{"compound": "Ca2Sn(001) (Pnma)/MoTe2(0001) (P63/mmc) heterojunction", "method": "ML-r²SCAN+rVV10 with HSE06 band edges", "valence band discontinuity ΔE_v (positive if higher in Ca2Sn) [eV]": 1.15}
{"compound": "I222 Ag2BaSnS4(001) on F-43m GaAs(110)", "method": "ML-r²SCAN+rVV10 with HSE06 band edges", "valence band discontinuity ΔE_v (positive if higher in Ag2BaSnS4) [eV]": -0.08}